Formula; Space group; Case; Method; Remark; Result
Sc2VCo2; C2/c; -; ML-r²SCAN, quasi-harmonic to first order; -; average linear CTE at 300 K (r2SCAN) 9.3 ppm/K
CoIr3; C2/m; (001) surface plane; ML-RPBE; -; adsorption energy of atomic oxygen at the GGA-RPBE level 0.68 eV
non-crystalline Ge0.26Sb0.1Te0.64; -; -; an ML model of a learned potential; -; mass per unit volume 5.57 g/cc
K2PbSnBr2Cl4; P2_1/c; (100) surface plane; ML-r²SCAN+rVV10; -; VBM depth below vacuum 6.00 eV
Ca3Sn6Sb2As4; Pna2_1; -; ML-r²SCAN; without LO-TO splitting; highest phonon wavenumber at q = 0 (without LO–TO splitting) 232 cm^-1
non-crystalline Si0.73Al0.11Mg0.11La0.05O1.81; -; -; an ML model of a learned potential; -; mass per unit volume 2.54 g/cc
C19H14NOPS; P-1; -; ML-r²SCAN; -; hole mass 10.9 m_0
non-crystalline silicon lanthanum scandium oxynitride (La/(Si+La+Sc) = 0.14, Sc/(Si+La+Sc) = 0.03, N/(N+O) = 0.33); -; -; ML-r²SCAN; a learned potential made the glass; formation energy E_f -2.36 eV per atom
InGaO3; R-3; Be_In; ML-HSE06; further charges may be stable; ε(−1/0) − Ev 1.08 eV
non-crystalline yttrium silicon oxynitride (Si/(Y+Si) = 0.49, N/(N+O) = 0.39); -; -; an ML model of a learned potential; -; mass per unit volume 4.19 g/cc
CuGeZn3As3; Cm; -; ML-r²SCAN; -; predicted bandgap 0.00 eV
In0.0625Al0.9375As/Al0.3125Ga0.6875N heterostructure on a (10−10) In0.3125Al0.6875N substrate; -; -; ML-HSE06 + SOC; this method failed a lab check; conduction band offset Ec(Al0.3125Ga0.6875N) − Ec(In0.0625Al0.9375As) 0.03 eV